# Predictions of a model fitted to DFT for possibly hypothetical materials

ML-r2SCAN+rVV10 with HSE06 band edges run on cubic VH2(110)/monoclinic As2Se3(010) interface (remark: this method failed a lab check) finished: electron barrier = 1.20 eV